Estimates, from a fitted model

For each compound: ML-estimated direct gap [eV]; ML-estimated fundamental gap [eV]; ML-estimated atomic volume [Å³/atom]; ML-estimated bulk modulus B [gigapascals]
FeAs5 = 0.30 0.24 17.9 99
KYSe2 = 3.81 3.27 29 39.5
Ba2BiNbS6 = 1.56 1.28 26 43.4
Sr4Sb2.47P0.13 = 1.03 1.16 36 34.8
HgFe2Se4 = 0.80 0.55 23 33.7
Ge0.44Ba0.56S = 2.61 2.59 27 36.4
Ga0.7Fe1.3O3 [C2/m] = 2.68 2.10 10.6 190
PbCSe0.92S0.08NCl = 3.45 3.04 22 26.3
BaCO2 [P4/nmm] = 4.62 3.95 16.4 54
Al0.1Cr0.9ReO4 = 0.79 0.66 10.2 226
Fe1.15V0.85O3 = 1.43 0.89 10.6 143
ErMnAgSe3 = 1.87 1.76 24 55
Sn0.92In0.08S = 1.28 1.09 25 33.4
Co(EuO2)2 [P42/mbc] = 2.00 2.62 13.3 138
In0.12Si0.88S = 2.38 2.14 22 33.1
GeS0.49Se0.51 = 1.38 1.34 22 38.8
La1.2Bi0.8S3 = 1.68 1.22 24 60
Li2Ta4O11 = 4.42 4.31 11.4 141
ZnSi2 = 1.36 0.86 18.1 80
Sr0.62Pb0.38S [Fm-3m] = 2.63 1.99 27 50.0
Tb6N5 = 0.95 1.10 16.2 145
SnSe0.2O0.8 = 1.84 0.99 20 33.6
FeSi1.85Cu0.15 [Cmce] = 0.50 0.51 12.6 171
RbSe [I4/mcm] = 2.32 1.92 40 16.0
Sn0.7859Ge0.1965Te = 0.12 0.31 31 35.1
SiTe2Se6 [C2/m] = 1.45 1.31 28 21.9
Na2Sn2S5 = 2.48 2.19 23 30.7
MoS3 = 1.62 1.55 19.8 35.5
BaGeN2 = 3.85 3.27 16.3 102
PZrCl = 1.85 1.40 23 32.0
BCrH6CBrO5 = 3.55 3.10 10.7 26.9
Fe0.32Ga1.68O3 = 3.74 3.12 10.5 200